ML-r²SCAN gives a (100) slab of Si3Ni5Pd3 (C2/m) a work function φ of 4.72 eV.

ML-r²SCAN gives amorphous alumina covered by Pt3Ga (remark: a learned potential made the glass; this method failed a lab check) a Φ_m,eff of 5.01 eV.

ML-r²SCAN predicts that SnNb(PO4)2 (C2/m) has a hole eff. mass of 19.5 m_0.

ML-r²SCAN predicts that P-doped Al at 650 K has a free energy of solute segregation to grain boundaries of -0.58 eV.

ML-r²SCAN gives a (001) slab of Cu7CaAs2 (I4/mmm) a surface energy γ of 0.76 J/m2.

ML-r²SCAN gives LaFe4CuPdRh (Cmmm) a plasma energy of 3.88 eV.

ML-r²SCAN+rVV10 with HSE06 band edges gives C on S's site in WMoS4 (Cmm2) (remark: further charges may be stable) a (0/−1) acceptor level above the valence band of 0.45 eV.

ML-r²SCAN with HSE06 band edges predicts that a vacant Ba site in Ba2CdSi2O7 (P-421m) (remark: further charges may be stable) has a (0/−1) acceptor level above the valence band of 1.10 eV.